an ML model of a dielectric-dependent hybrid with spin–orbit coupling predicts that the SrZr0.5Ti0.5O3/Ba0.5Ca0.5Zr0.25Hf0.75O3 heterojunction (substrate: NdGaO3(001)) (remark: this method failed a lab check) has a conduction band step from SrZr0.5Ti0.5O3 to Ba0.5Ca0.5Zr0.25Hf0.75O3 of 0.95 eV.
an ML model of a dielectric-dependent hybrid with spin–orbit coupling gives the LaGaO3/SrGeO3 heterojunction (substrate: LSAT(001)) (remark: this method failed a lab check) a conduction band step from LaGaO3 to SrGeO3 of -3.28 eV.
an ML model of a dielectric-dependent hybrid with spin–orbit coupling gives Ca0.5Pb0.5SnO3/PbTiO3 on K0.5Ag0.5NbO3(001) (remark: this method failed a lab check) a conduction band step from Ca0.5Pb0.5SnO3 to PbTiO3 of -0.71 eV.
an ML model of a dielectric-dependent hybrid with spin–orbit coupling predicts that the β-AlIn0.25Ga0.75O3/β-Al0.5In0.5GaO3 heterojunction (substrate: β-Ga2O3(−201)) (remark: this method failed a lab check) has a conduction band step from β-AlIn0.25Ga0.75O3 to β-Al0.5In0.5GaO3 of -0.53 eV.